crystal & symmetry & case & theory & energy cost of swapping two nearby atoms [eV] \\
\hline
PbY4Te3 & I4/mmm & Pb and Y on each other's sites, charge: 0 & ML-r2SCAN+rVV10 & 5.03 \\
ScNi6Ge4 & R-3m & Ni and Sc on each other's sites, charge: 0 & ML-DFT-r2SCAN & 1.82 \\
Pt$_3$U & Pm$\bar{3}$m, No. 221 & Pt_U + U_Pt antisite pair, charge: 0 & ML-DFT-r2SCAN & 3.34 \\
Hf$_6$Sc$_{16}$Sn$_7$ & Fm$\bar{3}$m, No. 225 & Sc_Sn + Sn_Sc antisite pair, charge: 0 & ML-DFT-r2SCAN & 1.70 \\
CPV$_2$ & P6$_3$/mmc, No. 194 & C_P + P_C antisite pair, charge: 0 & ML-DFT-r2SCAN & 3.20 \\
BaPd$_4$Sb$_8$Y$_3$ & P4/nmm, No. 129 & Pd_Sb + Sb_Pd antisite pair, charge: 0 & ML-r2SCAN+rVV10 & 1.78 \\
Pd$_3$Ta & Pm$\bar{3}$m, No. 221 & Pd_Ta + Ta_Pd antisite pair, charge: 0 & ML-DFT-r2SCAN & 0.63 \\
Ga$_4$IrSc$_2$Sn$_4$Zn & R3m, No. 160 & Ga_Ir + Ir_Ga antisite pair, charge: 0 & ML-DFT-r2SCAN & 1.12 \\
Al21Ga8AsP28 & C2/c & Ga and Al on each other's sites, charge: 0 & ML-DFT-r2SCAN & -0.12 \\
Zr2ScZn4CuPd2 & P3m1 & Pd and Sc on each other's sites, charge: 0 & ML-DFT-r2SCAN & 1.27 \\
CdEuPb & P6$_3$mc, No. 186 & Eu_Pb + Pb_Eu antisite pair, charge: 0 & ML-DFT-r2SCAN & 2.53 \\
IrMoPt$_7$Rh$_{21}$ & P4$_2$/mnm, No. 136 & Pt_Rh + Rh_Pt antisite pair, charge: 0 & ML-DFT-r2SCAN & -0.17 \\
CaGePt & Pnma, No. 62 & Pt_Ge + Ge_Pt antisite pair, charge: 0 & ML-DFT-r2SCAN & 1.45 \\
NiRhSi$_2$ & P2$_1$/m, No. 11 & Ni_Rh + Rh_Ni antisite pair, charge: 0 & ML-DFT-r2SCAN & 0.26 \\
Ge$_2$IrSe$_8$Si$_2$ & Pnma, No. 62 & Ir_Se + Se_Ir antisite pair, charge: 0 & ML-DFT-r2SCAN & 3.06 \\
Se$_3$TeZn$_4$ & P$\bar{4}$3m, No. 215 & Te_Zn + Zn_Te antisite pair, charge: 0 & ML-r2SCAN+rVV10 & 5.58 \\
N$_6$Si$_2$Sr$_5$ & C2/c, No. 15 & Si_Sr + Sr_Si antisite pair, charge: 0 & ML-DFT-r2SCAN & 5.23 \\
Ta2Fe3Si & P63/mmc & Fe and Si on each other's sites, charge: 0 & ML-DFT-r2SCAN & 0.95 \\
AuCd-type MoPt & - & Mo_Pt + Pt_Mo antisite pair, charge: 0 & ML-DFT-r2SCAN & 1.23 \\
HfS$_4$Sr$_2$ & Pbca, No. 61 & Sr_Hf + Hf_Sr antisite pair, charge: 0 & ML-r2SCAN+rVV10 & 2.40 \\
FrLi5(BO3)2 & C2/c & B and O on each other's sites, charge: 0 & ML-DFT-r2SCAN & 7.76 \\
F$_6$GeRa & R$\bar{3}$, No. 148 & F_Ra + Ra_F antisite pair, charge: 0 & ML-DFT-r2SCAN & 7.67 \\
Ca$_{13}$Ga$_{14}$ & C2/m, No. 12 & Ga_Ca + Ca_Ga antisite pair, charge: 0 & ML-DFT-r2SCAN & 1.53 \\
HCuVO$_4$ & #74 & Cu and H on each other's sites, charge: 0 & ML-DFT-r2SCAN & 0.49 \\
Ba2NbSiNi & P4/mmm & Ba and Ni on each other's sites, charge: 0 & ML-DFT-r2SCAN & 4.16 \\
SrAg2Pb2 & I4/mmm & Ag and Pb on each other's sites, charge: 0 & ML-DFT-r2SCAN & 0.50 \\
LaInBi2 & P6/mmm & Bi and In on each other's sites, charge: 0 & ML-r2SCAN+rVV10 & 0.57 \\
As$_3$LaSi & Pna2$_1$, No. 33 & As_La + La_As antisite pair, charge: 0 & ML-DFT-r2SCAN & 3.55 \\
Hf$_2$NZr & R$\bar{3}$m, No. 166 & Hf_N + N_Hf antisite pair, charge: 0 & ML-DFT-r2SCAN & 6.84 \\
NaRaS$_2$ & I$\bar{4}$2d, No. 122 & Na_Ra + Ra_Na antisite pair, charge: 0 & ML-DFT-r2SCAN & 0.98 \\
stannite-type Ag$_2$GeSe$_4$Zn & - & Ag_Zn + Zn_Ag antisite pair, charge: 0 & ML-DFT-r2SCAN & 0.14 \\
Ca$_2$GaRh & R3m, No. 160 & Ga_Rh + Rh_Ga antisite pair, charge: 0 & ML-r2SCAN+rVV10 & 0.66 \\